# Output of a DFT surrogate for materials that may not exist (not calculations)

[ML-r2SCAN+rVV10 with HSE06 band edges] Ag(111) contact on AgAlSe2(101) (remark: this method failed a lab check): Ec − EF at the interface = 0.92 eV
[ML-r2SCAN+rVV10] CsPaBr5 (C2/c): heat of formation = -1.85 eV per atom